Surrogate-model predictions

When Pm-3m BaNbO3(100) on F-43m InSb(100) is calculated with ML-r2SCAN+rVV10 (remark: this method failed a lab check: work of separation), the interfacial work of separation is 1 J m⁻².